Machine-learning estimates, not calculations

Q: What does ML-r2SCAN+rVV10 give for a BaBiO₃ (010) [C2/m]/LuNiSb (110) [F-43m] stack?
A: The work of separation is 2.83 J/m².

Q: What does ML-r2SCAN+rVV10 give for a Nb₅B₆ (010) [Cmmm]/RuTe₂ (110) [Pa-3] stack (remark: this method failed a lab check: work of separation)?
A: The work of separation is 3.43 J/m².

Q: What does ML-r2SCAN+rVV10 give for a Hf (0001) [P6₃/mmc]/PtGe₂ (110) [Pnnm] stack?
A: The work of separation is 3.41 J/m².

Task: estimate the ML-r2SCAN+rVV10 result for a NbB₂ (10-11) [P6/mmm]/RuSi (100) [P2₁3] stack (remark: this method failed a lab check: work of separation).
Answer: work of separation 3.42 J/m²

Task: estimate the ML-r2SCAN+rVV10 result for Cmce Ga(100) on R-3m LaCuO2(01-12) (remark: this method failed a lab check: work of separation).
Answer: work of separation 0.86 J/m²

Task: estimate the ML-r2SCAN+rVV10 result for I41/amd HfSiO4(101) on P63mc BeO(10-10).
Answer: work of separation 1.06 J/m²

Q: What does ML-r2SCAN+rVV10 give for a CuAl (001) [C2/m]/MoN (10-10) [P6₃mc] stack?
A: The work of separation is 2.95 J/m².

Task: estimate the ML-r2SCAN+rVV10 result for P63/mcm Sc5Si3(10-10) on Fm-3m Pd(100).
Answer: work of separation 4.66 J/m²

Q: What does ML-r2SCAN+rVV10 give for a Sc₅Si₃ (0001) [P6₃/mcm]/BaMg₂As₂ (0001) [P-3m1] stack (remark: this method failed a lab check: work of separation)?
A: The work of separation is 2.3 J/m².

Q: What does ML-r2SCAN+rVV10 give for a NiSi (001) [Pnma]/NiSi₂ (111) [Fm-3m] stack?
A: The work of separation is 2.59 J/m².

Task: estimate the ML-r2SCAN+rVV10 result for Pm-3n V3Sb(111) on P63/mmc Ho(0001).
Answer: work of separation 3.28 J/m²

Q: What does ML-r2SCAN+rVV10 give for a ZrSi₂ (001) [Cmcm]/AgYTe₂ (100) [P-42₁m] stack (remark: this method failed a lab check: work of separation)?
A: The work of separation is 0.95 J/m².

Q: What does ML-r2SCAN+rVV10 give for P4/nmm LaOF(101) on Ibam Ba2ZnBi2(110)?
A: The work of separation is 0.36 J/m².

Task: estimate the ML-r2SCAN+rVV10 result for a LiGa (100) [Fd-3m]/Ni₂In₃ (01-11) [P-3m1] stack.
Answer: work of separation 1.87 J/m²

Task: estimate the ML-r2SCAN+rVV10 result for Be(0001) on Sr-ended SrVO3(001) (cubic perovskite structure) (remark: this method has passed no lab check, and failed one on pairs that react).
Answer: work of separation 1.09 J/m²

Q: What does ML-r2SCAN+rVV10 give for P2/c ScNbO4(010) on Pna21 BeSiN2(010)?
A: The work of separation is 2.66 J/m².